Output of a DFT surrogate for possibly hypothetical materials:

In2La2O7 (Fd-3m) by ML-r²SCAN => R(650 nm) 7.4 %